Estimates for ideal, clean interfaces

{"compound": "Pnma Nb2C(201) on R-3m KDyS2(10-14)", "method": "estimated r2SCAN+rVV10", "remark": "this method failed a lab check: work of separation", "work of separation [J/m²]": 1.54}
{"compound": "Li(100) grown on MoSi2(001)", "method": "estimated r2SCAN+rVV10", "work of separation [J/m²]": 2.1}
{"compound": "interface between Bi(0001) and LiNbO3(11−20)", "method": "estimated r2SCAN+rVV10", "remark": "this method failed a lab check: a work of adhesion's change between two substrates", "work of separation [J/m²]": 0.29}
{"compound": "P4/nmm BaHCl(101) on I4/mmm OsAl2(110)", "method": "estimated r2SCAN+rVV10", "work of separation [J/m²]": 1.35}
{"compound": "HfIr3(111) grown on YNi2(111)", "method": "estimated r2SCAN+rVV10", "work of separation [J/m²]": 4.05}
{"compound": "SrTl(100) grown on α-W(100)", "method": "estimated r2SCAN+rVV10", "work of separation [J/m²]": 2.72}
{"compound": "Fm-3m Rh(110) on C2/m TaSb2(001)", "method": "estimated r2SCAN+rVV10", "work of separation [J/m²]": 4.93}
{"compound": "MoN(11-20) grown on Pt3Si(11-1)", "method": "estimated r2SCAN+rVV10", "work of separation [J/m²]": 3.74}
{"compound": "Im-3m W(110) on Pnnm FeAs2(001)", "method": "estimated r2SCAN+rVV10", "remark": "this method failed a lab check: work of separation", "work of separation [J/m²]": 3.74}
{"compound": "Ni(111) on B-ended ScB2(0001) (aluminium diboride structure)", "method": "estimated r2SCAN+rVV10", "remark": "this method has passed no lab check, and failed one on pairs that react", "work of separation [J/m²]": 5.41}
{"compound": "VTc(100) grown on ZrAl3(001)", "method": "estimated r2SCAN+rVV10", "work of separation [J/m²]": 4.77}
{"compound": "interface between Nb(110) and TaN-terminated ε-TaN-type TaN(0001)", "method": "estimated r2SCAN+rVV10", "remark": "this method has passed no lab check, and failed one on pairs that react", "work of separation [J/m²]": 4.16}
{"compound": "Ta4AlC3(0001) grown on YGe3(010)", "method": "estimated r2SCAN+rVV10", "work of separation [J/m²]": 4.4}
{"compound": "VB2(10-11) grown on BiOBr(001)", "method": "estimated r2SCAN+rVV10", "remark": "this method failed a lab check: work of separation", "work of separation [J/m²]": 0.37}
{"compound": "HfRu(110) grown on Ba3P4(100)", "method": "estimated r2SCAN+rVV10", "remark": "this method failed a lab check: work of separation", "work of separation [J/m²]": 2.31}
{"compound": "NdCd(111) grown on ScB12(111)", "method": "estimated r2SCAN+rVV10", "work of separation [J/m²]": 4.08}